Machine-learning estimates for real and hypothetical materials.

ML-HSE06 + SOC run on Mg0.5625Zn0.4375S/In0.25Al0.75As0.25P0.75 interface, coherently strained to (001)-oriented In0.125Ga0.875As (remark: this method failed a lab check) finished: VBO (Zn0.4375Mg0.5625S relative to In0.25Al0.75As0.25P0.75) = -1.41 eV
ML-r²SCAN run on CsRb2Ca2Cl7 (P3) finished: high-frequency dielectric constant ε∞ (r2SCAN) = 2.48
ML-PBEsol+U run on Li2Cu2O3 (P-1) (remark: without LO-TO splitting) finished: maximum zone-center phonon frequency (no LO-TO splitting) = 614 1/cm
ML-r²SCAN run on LiNdTi2O6 (Pmc2_1), (100) surface plane finished: surface energy per unit area = 1.22 J m⁻²
ML-r²SCAN run on Bi2Mg12Ga7 (P-3) finished: ΔEf = -0.12 eV/atom
ML-HSE06 run on Be4Se3SF4 (P4/m), (100) surface, from the bulk band edges finished: valence band maximum below the vacuum level = 6.60 eV
ML-GW (G0W0 from r²SCAN) run on Ba2Al2Te5 (C2/c) finished: predicted band gap = 3.25 eV
ML-r²SCAN run on KLa12BiSn2O24 (R3), at 300 K finished: isotope-pure lattice thermal conductivity (LTC) = 2.04 W/(m K)